Predictions of a model fitted to DFT for known or invented materials

ML-DFT-r2SCAN run on SrTi(BiO3)2 [P1] finished: bulk modulus = 48.4 GPa
ML-r2SCAN+rVV10 with HSE06 band edges run on Tl(0001) on Si3N4(10−10) (α-silicon nitride structure) finished: electron barrier = 4.05 eV
ML-DFT-HSE06 run on triclinic Ga4SiGeO10 [#2] finished: electronic permittivity = 3.35
ML-r2SCAN on a learned potential's paths run on YAgSnSb [P4/nmm], Sn migration by the vacancy mechanism, path: the easiest finished: migration barrier = 0.70 eV
ML-DFT-r2SCAN run on monoclinic Y2Ag4Sb3Pd19 [#12] finished: plasma frequency = 3.33 eV
ML-DFT-r2SCAN run on orthorhombic FeMn3SiB4 [#71] finished: mean linear thermal expansion at 300 K = 8.7 ppm/K
ML-r2SCAN+rVV10 with HSE06 band edges run on orthorhombic SiSeS [#65], As in an interstitial position (As_{i}), in the growth environment that most promotes this defect (remark: further charges may be stable) finished: formation energy with Fermi level in mid gap = 1.89 eV
ML-r2SCAN+D4 run on tetragonal Ni2Sc5Te (310) surface [#140] finished: work function = 3.26 eV
ML-r2SCAN+rVV10 run on amorphous Sb46Ge11Te43 (remark: a learned potential made the glass) finished: density = 5.89 g/cm³
ML-r2SCAN+rVV10 run on glassy Hf0.55Al0.45O0.925N0.567 (remark: a learned potential made the glass) finished: density = 7.41 g/cm³
ML-DFT-r2SCAN run on Ti3Ru3GeP2 [P-62m] finished: shear modulus = 108 GPa
ML-r2SCAN+U run on orthorhombic UCrO4 [#65] finished: formation energy = -3.04 eV/atom
ML-r2SCAN+rVV10 run on glassy 60SiO2-27ZrO2-13HfO2 (mol%) (remark: a learned potential made the glass) finished: formation energy = -3.22 eV/atom
ML-r2SCAN+rVV10 with HSE06 band edges run on SiAsS [Pnna], S vacancy, in the growth that favours it most (remark: further charges may be stable) finished: formation energy with Fermi level in mid gap = 1.51 eV
ML-DFT-r2SCAN run on triclinic In2O5Sb [#2], at T = 300 K finished: isotopically pure lattice thermal conductivity = 3.3 W/(m K)
ML-DFT-r2SCAN run on FeRuPtGe [Pmn21] finished: plasma frequency = 3.90 eV
ML-r2SCAN with HSE06 band edges run on film of Pt3Pb on Si(001) (remark: this method failed a lab check) finished: electron barrier = 0.64 eV
ML-r2SCAN with hybrid band edges run on film of a-Si0.9Sc0.1O0.43N1.01 on InGaAs2 (remark: a learned potential made the glass; this method failed a lab check) finished: electron barrier = 3.16 eV
ML-r2SCAN+U run on monoclinic K3H5P4O14 [#15] finished: shear modulus = 13.1 GPa
ML-DFT-r2SCAN run on tetragonal Ru11Bi2Sn2Ta8Dy6 [#99] finished: shear modulus = 60 GPa
ML-DFT-r2SCAN run on Au3Si/a-HfO2 interface (remark: a learned potential made the glass; this method failed a lab check) finished: effective work function = 4.25 eV
ML-DFT-r2SCAN run on tetragonal NbLa4C4 [#87] finished: bulk modulus = 80 GPa
ML-r2SCAN+rVV10 run on rhombohedral Ti3CrSe6S2 [#166] finished: estimated band gap = 0.00 eV
ML-r2SCAN+rVV10 run on Tl(0001) bonded to rock salt-structured NaCl(001) (remark: this method failed a lab check) finished: work of separation = 0.26 J/m²